junction between MgSe and InP1−xSbx (x = 0.5625) grown on AlAs(001) by ML-HSE06 with spin–orbit coupling (remark: this method failed a lab check) → Ec(InP0.4375Sb0.5625) - Ec(MgSe) -0.70 eV
junction between Al0.5625Ga0.4375As0.6875P0.3125 and AlxGa1−xAs (x = 0.4375) grown on Al0.75Ga0.25As(001) by ML-HSE06 with spin–orbit coupling (remark: this method failed a lab check) → Ec(Al0.4375Ga0.5625As) - Ec(Al0.5625Ga0.4375As0.6875P0.3125) 0.19 eV
ZnO/In0.125Al0.875N on ZnO(10−10) by ML-HSE06 with spin–orbit coupling (remark: this method failed a lab check) → Ec(In0.125Al0.875N) - Ec(ZnO) 0.89 eV
junction between InxAl1−xAs (x = 0.75) and AlAs0.125P0.4375Sb0.4375 grown on GaAs(110) by ML-HSE06 with spin–orbit coupling (remark: this method failed a lab check) → Ec(AlAs0.125P0.4375Sb0.4375) - Ec(In0.75Al0.25As) 0.17 eV
Si/Si0.875Ge0.0625Sn0.0625 on Si0.25Ge0.75(001) by ML-HSE06 with spin–orbit coupling (remark: this method failed a lab check) → Ec(Si0.875Ge0.0625Sn0.0625) - Ec(Si) 0.19 eV
junction between Al0.375Ga0.625As0.6875P0.3125 and AlAs1−xPx (x = 0.25) grown on In0.25Al0.75As(001) by ML-HSE06 with spin–orbit coupling (remark: this method failed a lab check) → Ec(AlAs0.75P0.25) - Ec(Al0.375Ga0.625As0.6875P0.3125) -0.23 eV
Si0.75Ge0.15625Sn0.09375/In0.25Al0.75P on Si0.375Ge0.625(001) by ML-HSE06 with spin–orbit coupling (remark: this method failed a lab check) → Ec(In0.25Al0.75P) - Ec(Si0.75Ge0.15625Sn0.09375) 0.08 eV
junction between AlxGa1−xSb (x = 0.625) and In0.8125Ga0.1875As0.5Sb0.5 grown on InAs(110) by ML-HSE06 with spin–orbit coupling (remark: this method failed a lab check) → Ec(In0.8125Ga0.1875As0.5Sb0.5) - Ec(Al0.625Ga0.375Sb) -0.96 eV
junction between Zn0.8125Cd0.1875S0.625Te0.375 and In0.625Al0.125Ga0.25As grown on InAs0.1875P0.8125(001) by ML-HSE06 with spin–orbit coupling (remark: this method failed a lab check) → Ec(In0.625Al0.125Ga0.25As) - Ec(Zn0.8125Cd0.1875S0.625Te0.375) -0.58 eV
junction between GaSb and MgS1−xTex (x = 0.5625) grown on GaAs0.25Sb0.75(001) by ML-HSE06 with spin–orbit coupling (remark: this method failed a lab check) → Ec(MgS0.4375Te0.5625) - Ec(GaSb) 0.42 eV
In0.5Al0.5P/In0.5Al0.5As0.4375P0.5625 on AlP0.9375Sb0.0625(001) by ML-HSE06 with spin–orbit coupling (remark: this method failed a lab check) → Ec(In0.5Al0.5As0.4375P0.5625) - Ec(In0.5Al0.5P) 0.00 eV
GaAs/Zn0.6875Cd0.3125S on GaAs(001) by ML-HSE06 with spin–orbit coupling (remark: this method failed a lab check) → Ec(Zn0.6875Cd0.3125S) - Ec(GaAs) -0.08 eV
junction between Al0.6875Ga0.3125As0.5Sb0.5 and AlxGa1−xAs (x = 0.375) grown on InP(001) by ML-HSE06 with spin–orbit coupling (remark: this method failed a lab check) → Ec(Al0.375Ga0.625As) - Ec(Al0.6875Ga0.3125As0.5Sb0.5) -0.45 eV
junction between AlAs1−xSbx (x = 0.1875) and In0.375Al0.375Ga0.25As grown on Ge(110) by ML-HSE06 with spin–orbit coupling (remark: this method failed a lab check) → Ec(In0.375Al0.375Ga0.25As) - Ec(AlAs0.8125Sb0.1875) 0.05 eV
junction between Ge and Si0.6875Ge0.21875Sn0.09375 grown on Si0.5Ge0.5(001) by ML-HSE06 with spin–orbit coupling (remark: this method failed a lab check) → Ec(Si0.6875Ge0.21875Sn0.09375) - Ec(Ge) -0.32 eV
junction between GaSb and InxAl1−xP (x = 0.75) grown on InP(001) by ML-HSE06 with spin–orbit coupling (remark: this method failed a lab check) → Ec(In0.75Al0.25P) - Ec(GaSb) -0.22 eV
junction between In0.1875Al0.25Ga0.5625As and In0.125Al0.1875Ga0.6875As grown on GaAs(110) by ML-HSE06 with spin–orbit coupling (remark: this method failed a lab check) → Ec(In0.125Al0.1875Ga0.6875As) - Ec(In0.1875Al0.25Ga0.5625As) -0.04 eV
junction between Zn0.375Cd0.625S0.0625Se0.9375 and In0.25Al0.6875Ga0.0625As grown on InP(110) by ML-HSE06 with spin–orbit coupling (remark: this method failed a lab check) → Ec(In0.25Al0.6875Ga0.0625As) - Ec(Zn0.375Cd0.625S0.0625Se0.9375) 0.64 eV
junction between InxGa1−xN (x = 0.125) and AlxGa1−xN (x = 0.5625) grown on ZnO(0001) by ML-HSE06 with spin–orbit coupling (remark: this method failed a lab check) → Ec(Al0.5625Ga0.4375N) - Ec(In0.125Ga0.875N) 0.95 eV
Al0.8125Ga0.1875As/GaAs0.1875P0.8125 on Al0.9375Ga0.0625As(110) by ML-HSE06 with spin–orbit coupling (remark: this method failed a lab check) → Ec(GaAs0.1875P0.8125) - Ec(Al0.8125Ga0.1875As) -0.09 eV
In0.125Ga0.875Sb/Al0.4375Ga0.5625As0.8125P0.1875 on GaAs(001) by ML-HSE06 with spin–orbit coupling (remark: this method failed a lab check) → Ec(Al0.4375Ga0.5625As0.8125P0.1875) - Ec(In0.125Ga0.875Sb) 0.24 eV
In0.5Ga0.5As0.9375P0.0625/InAs0.0625P0.9375 on In0.625Al0.375As(110) by ML-HSE06 with spin–orbit coupling (remark: this method failed a lab check) → Ec(InAs0.0625P0.9375) - Ec(In0.5Ga0.5As0.9375P0.0625) 0.29 eV
In0.25Ga0.75As0.6875P0.3125/Hg0.125Zn0.875Se on Si0.03125Ge0.96875(110) by ML-HSE06 with spin–orbit coupling (remark: this method failed a lab check) → Ec(Hg0.125Zn0.875Se) - Ec(In0.25Ga0.75As0.6875P0.3125) -0.11 eV
In0.1875Ga0.8125As/AlAs0.125P0.875 on GaAs(001) by ML-HSE06 with spin–orbit coupling (remark: this method failed a lab check) → Ec(AlAs0.125P0.875) - Ec(In0.1875Ga0.8125As) -0.09 eV
Si0.78125Ge0.21875/Si0.34375Ge0.65625 on In0.625Ga0.375P(110) by ML-HSE06 with spin–orbit coupling (remark: this method failed a lab check) → Ec(Si0.34375Ge0.65625) - Ec(Si0.78125Ge0.21875) 0.21 eV
In0.5625Al0.3125Ga0.125As/In0.625Al0.125Ga0.25As on InP(001) by ML-HSE06 with spin–orbit coupling (remark: this method failed a lab check) → Ec(In0.625Al0.125Ga0.25As) - Ec(In0.5625Al0.3125Ga0.125As) -0.22 eV
junction between Al0.625Ga0.375As0.375P0.625 and AlAs grown on GaAs(001) by ML-HSE06 with spin–orbit coupling (remark: this method failed a lab check) → Ec(AlAs) - Ec(Al0.625Ga0.375As0.375P0.625) 0.10 eV
junction between Si0.6875Ge0.21875Sn0.09375 and Si1−xSnx (x = 0.0625) grown on Si0.1875Ge0.8125(001) by ML-HSE06 with spin–orbit coupling (remark: this method failed a lab check) → Ec(Si0.9375Sn0.0625) - Ec(Si0.6875Ge0.21875Sn0.09375) -0.26 eV
junction between Hg0.375Cd0.625S0.3125Te0.6875 and HgxMg1−xTe (x = 0.5625) grown on Zn0.5Cd0.5Te(001) by ML-HSE06 with spin–orbit coupling (remark: this method failed a lab check) → Ec(Hg0.5625Mg0.4375Te) - Ec(Hg0.375Cd0.625S0.3125Te0.6875) 0.44 eV
GaAs0.75Sb0.25/In0.8125Al0.1875As0.9375P0.0625 on GaAs(001) by ML-HSE06 with spin–orbit coupling (remark: this method failed a lab check) → Ec(In0.8125Al0.1875As0.9375P0.0625) - Ec(GaAs0.75Sb0.25) -0.32 eV
junction between Ge and Si1−xGex (x = 0.53125) grown on Si0.375Ge0.625(001) by ML-HSE06 with spin–orbit coupling (remark: this method failed a lab check) → Ec(Si0.46875Ge0.53125) - Ec(Ge) -0.24 eV
junction between AlxGa1−xAs (x = 0.25) and AlP grown on GaAs(001) by ML-HSE06 with spin–orbit coupling (remark: this method failed a lab check) → Ec(AlP) - Ec(Al0.25Ga0.75As) -0.52 eV